Please note that all values here are machine-learned estimates of the indicated method's results, not actual calculations or measurements. Some random noise has been added.

Turning to the Ir(111)/Sr-terminated SrHfO<sub>3</sub>(010) (orthorhombic perovskite type) junction incorporating 5.0e14 F atoms per square centimetre (remark: this method failed a lab check: a work of adhesion's change between two substrates), the surrogate r²SCAN+rVV10 relaxed work of separation amounts to 1.30 J m-2.
In this work, the work of separation after relaxation for a film of Ru(0001) on Ni<sub>2</sub>B(101) (CuAl2 type) with 0.85 ML of Cl at the interface (remark: this method has passed no lab check, and failed one on pairs that react) at the surrogate r²SCAN+rVV10 level is about 2.20 J m-2.
Checked the surrogate r²SCAN+rVV10 relaxed adhesion energy (work per area to split the interface, minimized over which surface keeps the impurity) for a film of CuZn(110) on Ni<sub>2</sub>Si(210) (Co2Si type) with 1/4 ML of F at the interface (remark: this method has passed no lab check, and failed one on pairs that react) and got 1.9 J m-2.
Turning to the TiN(001)/MoSi<sub>2</sub>(001) (molybdenum disilicide type) junction incorporating F at 14.7 atoms per nm² (remark: not checked against measurements), the surrogate r2SCAN meta-GGA relaxed work of adhesion amounts to 0.7 J m-2.
The entry for the NiAl(110)/Ta<sub>2</sub>C(01-11) (anti-CdI2 type) boundary decorated with 10.8 atoms of B per square nanometre (remark: not checked against measurements) records the surrogate r2SCAN meta-GGA interfacial work of separation as 3.2 J m-2.
What does surrogate r2SCAN meta-GGA give for the relaxed work of adhesion of Cr(110) in contact with VSi-terminated V<sub>3</sub>Si(001) (A15 type) across an interface containing C at a coverage of 1.08 ML (remark: not checked against measurements)? 4.21 J m-2.
In this work, the interfacial work of separation (both surfaces relaxed, impurity retained by the one that binds it more strongly) for a film of Ni(001) on SiC(110) (zinc blende structure) with an amount of Mg equivalent to 3/4 ML at the interface (remark: this method failed its lab check) at the surrogate r²SCAN+rVV10 level is about 2.46 J m-2.
The surrogate r2SCAN meta-GGA functional places the relaxed separation energy per unit area for a film of Pb(001) on TaSi<sub>2</sub>(11-21) (C40 type) with 13.0 atoms of Cl per square nanometre at the interface (remark: not checked against measurements) at 0.6 J m-2.
With surrogate r²SCAN+rVV10, the relaxed separation energy per unit area for a layer of Os(0001) on a substrate of ZrO2-terminated BaZrO<sub>3</sub>(001) (cubic perovskite type) with 12.3 N atoms per square nanometre sandwiched between them (remark: this method failed a lab check: a work of adhesion's change between two substrates) is 0.3 J m-2.
Applied to the Ru(0001)/Si<sub>3</sub>N<sub>4</sub>(10-10) (β-silicon nitride structure) interface with Cl at 9.1 atoms per nm² (remark: not checked against measurements), surrogate r2SCAN meta-GGA gives the relaxed work of separation (impurity left on the energetically preferred surface) as about 0.6 J m-2.
In this work, the work of separation (relaxed separated slabs minus the joined interface, per unit area, with the impurity on its preferred side) for the Na(110)/TaN-terminated TaN(0001) (ε-TaN structure) interface after the addition of C impurities at 2.1e14 cm⁻² (remark: this method has passed no lab check, and failed one on pairs that react) at the surrogate r²SCAN+rVV10 level is 1.8 J m-2.
Surrogate r2SCAN meta-GGA | Os(0001)/CaF<sub>2</sub>(111) (fluorite type) with Si at 2/3 monolayer coverage between film and substrate (remark: not checked against measurements) | relaxed separation energy per unit area | 0.33 J m-2
The predicted relaxed separation work for TaC(001) (rock salt type) covered first with 6.0e14 atoms/cm² of Cl and then with Tl(0001) (remark: this method has passed no lab check, and failed one on pairs that react), using surrogate r²SCAN+rVV10, is 0.6 J m-2.
